Machine-learning estimates, not calculations

Task: estimate the ML-estimated HSE06 result for a complex of a single Nb atom replacing Ga and an extra Mn atom between lattice sites at nearest-neighbour separation in zinc-blende GaSb (F-43m).
Answer: binding energy (positive if they attract) (Nb_Ga(0) + Mn_i(+1) → Nb_Ga–Mn_i(+1)) 0.33 eV

Task: estimate the ML-estimated HSE06 result for substitutional Ag on the Ga site in the first coordination shell of the Ag-on-Ga substitution in InGaZnO4 (P2/m) (an ordered alloy).
Answer: binding energy (positive if they attract) (Ag_Ga(+1) + Ag_Ga(+1) → Ag_Ga–Ag_Ga(+2)) 0 eV

Task: estimate the estimated HSE06 result for the Ni_In-Sn_In pair in CuAu-type InGaAs2 (an ordered alloy).
Answer: binding energy (positive if they attract) (Ni_In(-1) + Sn_In(+1) → Ni_In–Sn_In(0)) 0.2 eV

Task: estimate the estimated HSE06 result for B at a site normally held by Si directly beside an interstitial N atom in silicon.
Answer: defect-pair binding energy for B_Si(-1) + N_i(+1) → B_Si–N_i(0) 1.24 eV

Task: estimate the surrogate HSE06 result for Au substituting for C next to Ge substituting for C in C (Fd-3m).
Answer: defect-pair binding energy for Au_C(-2) + Ge_C(0) → Au_C–Ge_C(-2) 0.06 eV

Task: estimate the ML-predicted HSE06 result for Zr at a site normally held by Si and the H interstitial on neighbouring sites in hafnon (HfSiO4).
Answer: defect-pair binding energy for Zr_Si(-2) + H_i(-1) → Zr_Si–H_i(-3) 0.12 eV

Task: estimate the ML-predicted HSE06 result for Mn on Ga's site next to Zn on Ga's site in zinc-blende GaP (F-43m).
Answer: binding energy (positive if they attract) (Mn_Ga(0) + Zn_Ga(-1) → Mn_Ga–Zn_Ga(-1)) 0.13 eV

Q: What does estimated HSE06 give for a nearest-neighbor pair of a Mo_Al substitution and substitutional Fe on the Al sublattice in wurtzite AlN?
A: The binding energy (positive if they attract) (Fe_Al(0) + Mo_Al(0) → Fe_Al–Mo_Al(0)) is 0.81 eV.

Task: estimate the ML-estimated HSE06 result for Ta on the Zr sublattice as a nearest neighbour of a single Lu atom replacing Zr in monoclinic ZrO2 (P21/c).
Answer: binding energy (positive if they attract) (Fermi level at the host's own trapped hole's level) -0.03 eV

Q: What does ML-estimated HSE06 give for a single Co interstitial directly beside O occupying one F site in cubic CaF2?
A: The binding energy in the neutral charge state is 3.97 eV.

Task: estimate the ML-HSE06 result for one Fe atom in an interstitial position adjacent to Na on the Zn sublattice in wurtzite ZnO (P63mc).
Answer: binding energy (positive if they attract) (between neutral defects) 3.32 eV

Q: What does ML-HSE06 give for substitutional Zn on the Al site and the Si_O substitutional defect on neighbouring sites in corundum (Al2O3)?
A: The pair binding energy at total charge +1 is 1.75 eV.